Within ML-r2SCAN+rVV10 with HSE06 band edges, a TmIn3(100)/rhombohedral BaTiO3(11-20) stack (remark: this method failed a lab check; 4f levels left out) is found to have a Schottky barrier to the conduction band of 0.24 eV.